Estimates, from a fitted model

For each compound: ML-estimated lattice constant a [Å]; ML-estimated formation enthalpy [eV atom⁻¹]; ML-estimated α_L [10⁻⁶ K⁻¹]; ML-estimated melting point [K]; ML-estimated hardness H [GPa]
Cs₀.₂₄Ca₀.₇₆Cu₃Ru₄O₁₂ [Im3̄, No. 204] 7.4, -1.25, 9, 1504, 13.0
Se₃Co₂O₉Fe₁₆ [P6₃/mmc, No. 194] 3.96, -0.91, 13, 1436, 4.73
PrPtPb [P6̄2m, No. 189] 7.7, -0.91, 13, 1662, 3.51
Cu2Sn(AsK3)2 [P-3] 7.2, -0.40, 30, 888, 1.39
HgAg₂SnS₄ [I4̄2m, No. 121] 5.80, -0.30, 4.4, 1097, 1.26
Ba2Cl [P-3m1] 4.77, -1.57, 29, 1129, 0.74
Sb5Ni [R-3c] 7.0, -0.11, 14, 784, 2.79
Pd₃SbClC₄ [P2₁3, No. 198] 8.6, 0.18, 13, 921, 4.05
Na₈SiS₆ [P6₃cm, No. 185] 9.5, -1.29, 28, 1158, 1.39
SrGd₂Se₄ [I4̄3d, No. 220] 9.4, -2.18, 13, 1815, 2.37
TmY₂IO₄ [P4/mmm, No. 123] 4.10, -3.58, 13, 2225, 4.93
FeI₃ [R3̄, No. 148] 6.8, -0.29, 28, 627, 0.94
Cs₂MgF₄ [I4/mmm, No. 139] 4.60, -3.38, 28, 985, 1.46
Sr₃CaSiO₆ [R3̄c, No. 167] 9.6, -3.33, 12, 2039, 7.1
SrAl₃.₅Nb₀.₅ [I4/mmm, No. 139] 5.58, -0.33, 15, 1544, 4.61
K₃Er₂I₉ [P6₃/mmc, No. 194] 8.6, -1.62, 30, 884, 0.62